Every entry in this file is a machine-learned estimate of what the listed functional would return, not a calculated or measured result. Some random noise has been added.

Density functional theory with estimated HSE puts the binding energy Eb for neutral defects (positive = bound) for an oxygen-on-germanium substitution complexed with a scandium interstitial defect in zinc-blende GeSi (ordered alloy structure) at 2.55 eV.
The estimated HSE data give the E$_{b}$ (neutral defects, isolated defects minus complex) for a Sr–Zr defect pair (SrW–ZrW) in 2H-WSe$_{2}$ as about 0.4 eV.
When a defect pair of a P-on-Ge substitution and a S-on-Ge substitution (P(Ge)–S(Ge)) in zinc-blende Si₀.₅Ge₀.₅ (an ordered alloy) is treated with estimated HSE, the pair binding energy (positive means attraction) for neutral pair from neutral constituents is 0.52 eV.
According to estimated r²SCAN, the interface segregation energy (referenced to the dopant inside the semiconductor, negative if the best interface site attracts it) for an interstitial nickel atom at the interface of a-In0.9P0.1O1.6 on Si(001) (remark: an idealized interface; a learned potential made the glass) equals -0.1 eV.
Here the E_bind for neutral pair from neutral constituents (isolated defects minus complex) for the Si–Te complex (Si_O–Te_O) in C-type Y2O3 is given by estimated HSE as 0.3 eV.
With estimated r²SCAN, the relaxed work of separation (impurity left on the energetically preferred surface) for a film of Al(001) on ReB2(10-10) with 1.1e15 chlorine atoms per square centimetre at the interface (remark: not checked against measurements) is 0.61 J/m2.
As for the RhSi/SiGe(110) interface with a single nitrogen interstitial (remark: an idealized interface), the best-site segregation energy with estimated r²SCAN comes out at -2.3 eV.
The association energy (neutral defects, isolated defects minus complex) that estimated HSE assigns to a nearest-neighbor Ge_Mg–Cl_O pair in magnesium oxide (Fm-3m) is 0.50 eV.
We report the estimated HSE interstitial-to-cluster binding energy for an interstitial manganese atom bound to the dopant-decorated vacancy BeV in Ge (remark: all defects neutral) as 3.52 eV.
Density functional theory with estimated HSE puts the binding energy (positive if they attract) (between neutral defects) for the Li_i–Au_Si complex in diamond cubic elemental silicon at 1.24 eV.
Property: work of separation (relaxed, with the impurity staying on whichever surface gives the lower energy); system: the Sn(100)/MoO2(-101) interface with sulfur at 7.4 atoms per nm² (remark: not checked against measurements); estimated r²SCAN value: 0.40 J/m2.
The estimated r²SCAN value of the relaxed work of adhesion for Pt(001) on tetragonal zirconia-structured ZrO2(001) with a sheet density of 3.1e14 titanium atoms per cm² between them (remark: not checked against measurements) is 1.57 J/m2.
